Crystal & Symmetry & Functional & Elastic tensor component C$_{33}$ [GPa] \\
\hline
CsHgAmSe$_{3}$ & Cmcm, No. 63 & ML-r2SCAN+rVV10 & 64 \\